Estimates for ideal, clean interfaces

According to ML-predicted r2SCAN+rVV10, lanthanum(111) bonded to barium tungstate (001) (remark: this method failed a lab check: a work of adhesion's change between two substrates) has a work of interfacial separation per unit area of 0.93 J/m². According to ML-predicted r2SCAN+rVV10, the tetragonal copper indium sulfide (101)/rhombohedral RbLaO2(0001) interface has an interface separation energy of 0.34 J/m². According to ML-predicted r2SCAN+rVV10, the cubic copper(110)/cubic vanadium nitride (100) interface has an interface separation energy of 2.03 J/m². At the ML-predicted r2SCAN+rVV10 level, the cubic sodium(100)/orthorhombic ruthenium diantimonide (110) interface (remark: this method failed a lab check: work of separation) shows an interface separation energy of 1.18 J/m². According to ML-predicted r2SCAN+rVV10, the cubic palladium(111)/tetragonal indium bismuthide (001) interface has an interface separation energy of 1.82 J/m². At the ML-predicted r2SCAN+rVV10 level, gallium(010) bonded to ceria(111) (remark: this method failed a lab check: a work of adhesion's change between two substrates) shows a work of interfacial separation per unit area of 1.62 J/m². At the ML-predicted r2SCAN+rVV10 level, the cubic aluminum(100)/tetragonal Cu2CdGeTe4(103) interface (remark: this method failed a lab check: work of separation) shows an interface separation energy of 1.01 J/m². At the ML-predicted r2SCAN+rVV10 level, the cubic cobalt disilicide (111)/cubic zirconium nitride (100) interface shows an interface separation energy of 2.34 J/m². According to ML-predicted r2SCAN+rVV10, Pm-3n V3Si(100) on I4/mmm TiGa3(101) has an interface separation energy of 3.64 J/m². At the ML-predicted r2SCAN+rVV10 level, Pm-3m Ti3AlC(100) on P4/mmm TaRu(110) shows an interface separation energy of 4.62 J/m². According to ML-predicted r2SCAN+rVV10, the tetragonal copper dialuminide (110)/orthorhombic palladium monogermanide (101) interface has an interface separation energy of 2.29 J/m². According to ML-predicted r2SCAN+rVV10, the orthorhombic Ru5Si3(110)/cubic nickel monoaluminide (110) interface has an interface separation energy of 4.12 J/m². According to ML-predicted r2SCAN+rVV10, Cmcm YSi(010) on R-3m MoB2(10-14) has an interface separation energy of 2.38 J/m². At the ML-predicted r2SCAN+rVV10 level, the hexagonal YCu5(11-21)/cubic VTc(110) interface shows an interface separation energy of 3.67 J/m². At the ML-predicted r2SCAN+rVV10 level, the rhombohedral nickel subsulfide (01-12)/tetragonal CaGeN2(001) interface (remark: this method failed a lab check: work of separation) shows an interface separation energy of 2.14 J/m². At the ML-predicted r2SCAN+rVV10 level, the tetragonal bismuth oxyselenide (103)/rhombohedral RbSmSe2(0001) interface shows an interface separation energy of 0.32 J/m².